Learned estimates of DFT results (not first-principles results)

With an ML model of a learned potential, we obtain for Al2O3-SiO2-TiO2 glass (molar ratio 37.9:56.6:5.5) a mass density (ρ) of 2.56 g/cc.

With ML-r2SCAN+rVV10, we obtain for the (11-1) surface of GdCO (C2/m) a valence band maximum below the vacuum level of 5.83 eV.